Within ML-r2SCAN, La2Rh2Ga (space group Cmce) is found to have a ρ(300 K) of 169 μΩ·cm.

Within ML-PBEsol, Ta3Te (space group Cmcm) is found to have a shear modulus of elasticity of 42.4 GPa.

Fm-3m Rh2P(111) on P3121 BiPO4(0001), fit 3 was studied in ML-r2SCAN+rVV10 (remark: this method failed a lab check), where its separation work equals 0.97 J/m^2.

Within ML-r2SCAN, Ba2Ca2Pt3 (space group C2/m) is found to have a plasma frequency ωp of 2.43 eV.